Surrogate-model predictions

{"compound": "cubic Co2MnSi(110) with an orthorhombic RuB2(110) overlayer", "method": "estimated r2SCAN+rVV10", "work of separation [J/m²]": 4.22}
{"compound": "cubic NaF(100) with a tetragonal MgF2(100) overlayer", "method": "estimated r2SCAN+rVV10", "work of separation [J/m²]": 0.27}
{"compound": "orthorhombic GaO2H(100) with a tetragonal SnO2(110) overlayer", "method": "estimated r2SCAN+rVV10", "work of separation [J/m²]": 1.19}
{"compound": "cubic BeSe(110) with a CdSb-type ZnAs(100) overlayer", "method": "estimated r2SCAN+rVV10", "work of separation [J/m²]": 0.4}
{"compound": "fcc Cu(111) with a cubic BaNbO3(111) overlayer", "method": "estimated r2SCAN+rVV10", "work of separation [J/m²]": 2.45}
{"compound": "Pm-3m RuAl(110) on Pm-3m LaPd3(100)", "method": "estimated r2SCAN+rVV10", "work of separation [J/m²]": 3.56}
{"compound": "monoclinic HfSe3(001) with a rosiaite-type PbSb2O6(10-12) overlayer", "method": "estimated r2SCAN+rVV10", "work of separation [J/m²]": 0.3}
{"compound": "Fm-3m Co2FeSi(110) on P42/nmc Nb4O5(100)", "method": "estimated r2SCAN+rVV10", "work of separation [J/m²]": 3.78}
{"compound": "P212121 Ag2GeO3(001) on Pnma SnSe(100)", "method": "estimated r2SCAN+rVV10", "work of separation [J/m²]": 1.12}
{"compound": "cubic VN(100) with a β-Mo2N(100) overlayer", "method": "estimated r2SCAN+rVV10", "work of separation [J/m²]": 3.91}
{"compound": "orthorhombic Sb2S3(101) with a B2 TbMg(110) overlayer", "method": "estimated r2SCAN+rVV10", "remark": "this method failed a lab check: work of separation", "work of separation [J/m²]": 2.34}
{"compound": "cubic TaN(100) with an orthorhombic Cu2GeTe3(010) overlayer", "method": "estimated r2SCAN+rVV10", "work of separation [J/m²]": 0.91}
{"compound": "C49 ZrSi2(021) with a fcc Pt(100) overlayer", "method": "estimated r2SCAN+rVV10", "work of separation [J/m²]": 4.9}
{"compound": "rock-salt LiH(100) with a hexagonal MoSe2(0001) overlayer", "method": "estimated r2SCAN+rVV10", "work of separation [J/m²]": 0.36}
{"compound": "orthorhombic Ba2ZnAs2(010) with a cubic SrS(100) overlayer", "method": "estimated r2SCAN+rVV10", "work of separation [J/m²]": 0.44}
{"compound": "PbFCl-type LaSF(001) with a rock-salt LiI(100) overlayer", "method": "estimated r2SCAN+rVV10", "work of separation [J/m²]": 0.75}
{"compound": "fcc Pt(110) with an antifluorite Rh2P(111) overlayer", "method": "estimated r2SCAN+rVV10", "work of separation [J/m²]": 3.33}
{"compound": "grossite CaAl4O7(100) with an orthorhombic Sr2Si(100) overlayer", "method": "estimated r2SCAN+rVV10", "work of separation [J/m²]": 1.02}
{"compound": "AlB2-type ThNi2(10-10) with a hexagonal Ru7B3(10-10) overlayer", "method": "estimated r2SCAN+rVV10", "work of separation [J/m²]": 4.55}
{"compound": "tetragonal NbAs(001) with a cubic Ir3Ge7(110) overlayer", "method": "estimated r2SCAN+rVV10", "work of separation [J/m²]": 3.78}
{"compound": "trigonal SrMg2Sb2(10-11) with a C49 ZrSi2(001) overlayer", "method": "estimated r2SCAN+rVV10", "remark": "this method failed a lab check: work of separation", "work of separation [J/m²]": 0.92}
{"compound": "I-42d AgAlSe2(101) on I-42d CdGeAs2(101)", "method": "estimated r2SCAN+rVV10", "work of separation [J/m²]": 0.76}
{"compound": "orthorhombic ScGe(111) with a CsCl-type NdZn(111) overlayer", "method": "estimated r2SCAN+rVV10", "work of separation [J/m²]": 2.05}
{"compound": "Cu(001) on LiYF4(112) (scheelite structure)", "method": "estimated r2SCAN+rVV10", "remark": "this method failed a lab check: a work of adhesion's change between two substrates", "work of separation [J/m²]": 0.47}
{"compound": "orthorhombic CaTi2O4(010) with a hexagonal WC(10-11) overlayer", "method": "estimated r2SCAN+rVV10", "work of separation [J/m²]": 2.85}
{"compound": "bcc Na(100) with an antiperovskite Ti3InN(111) overlayer", "method": "estimated r2SCAN+rVV10", "work of separation [J/m²]": 1.14}
{"compound": "Pbcn W2C(010) on P63/mmc Ti2InN(0001)", "method": "estimated r2SCAN+rVV10", "work of separation [J/m²]": 5.3}
{"compound": "hexagonal Cr2AlC(10-10) with a cubic YB6(110) overlayer", "method": "estimated r2SCAN+rVV10", "work of separation [J/m²]": 2.35}
{"compound": "P63/mcm Sc5Ge3(0001) on P63/mmc Pr(0001)", "method": "estimated r2SCAN+rVV10", "work of separation [J/m²]": 2.1}
{"compound": "cubic LaS(100) with a hexagonal MnSb(10-10) overlayer", "method": "estimated r2SCAN+rVV10", "work of separation [J/m²]": 1.08}
{"compound": "cubic NiMnSb(100) with a B2 ErMg(100) overlayer", "method": "estimated r2SCAN+rVV10", "work of separation [J/m²]": 3.2}
{"compound": "vacancy-ordered double perovskite Cs2ZrCl6(111) with a trigonal Ge2As2Te5(0001) overlayer", "method": "estimated r2SCAN+rVV10", "work of separation [J/m²]": 0.23}